Rough figures, taken from calculations and perturbed at random

| Crystal | Space group | Case | Method | Remark | Result |
|---|---|---|---|---|---|
| alpha-Al2O3 | R-3c, #167 | defect pair of Y replacing Al and F replacing O | approximate HSE06 | - | Eb (positive if bound) for (F_O-Y_Al)^+1 from F_O^+1 + Y_Al^0 0.35 eV |
| m-HfO2 | - | defect pair of C replacing O and Ba replacing Hf | approximate HSE06 | the host may rearrange around Ba_Hf(0) | Eb (positive if bound) for neutral pair from neutral constituents 5.15 eV |